Approximate values from a learned model for known or invented materials.

| Compound | Space group | Functional | Estimated band gap [eV] |
|---|---|---|---|
| CrSnAsS6 | P42nm | ML-hybrid DFT (HSE06) | 0.94 |
| Na2SnRuPbO7 | Immm | ML-hybrid DFT (HSE06) | 1.54 |
| Y3Ta2Si3HN10 | P-3 | ML-hybrid DFT (HSE06) | 2.78 |
| Ca4(BH4)(BO3)2F | P2 | ML-hybrid DFT (HSE06) | 6.14 |